Surrogate-model predictions

According to estimated r2SCAN, Re migration by the vacancy mechanism in W in Im-3m (bcc, on W's site, paired with a vacancy of W) has a migration barrier of 2.04 eV.
According to ML-HSE06, a complex of a missing O atom and C in an interstitial position (v_O–Cᵢ) in cubic MgO in Fm3̄m, cubic (remark: shallow levels aren't counted) has a transition level above valence band (+1/0) of 3.77 eV.